Surrogate-model predictions:

[ML-hybrid DFT (HSE06)] monoclinic Cu2In2Se3S in C2, monoclinic, H at an interstitial site (remark: further charges may be stable): transition level above valence band (+1/0) = 0.90 eV